Estimates, from a fitted model

Chapter 3 focuses on In0.5121Al0.027Nb3Te4, with an ML-estimated bulk modulus of 76 GPa.
OK so CaDy2Al2O7 has an ML-estimated bulk modulus of 189 gigapascals.
We take the ML-estimated incompressibility of MoMn2 to be 290 GPa.
Example 2.3. B0.4Ga0.6As has an ML-estimated bulk modulus of 90 GPa.